Properties predicted by machine learning for materials that may not exist

ML-r2SCAN+rVV10 gives amorphous P81La19 oxide (remark: a learned potential made the glass) a density of 3.23 g/cm³.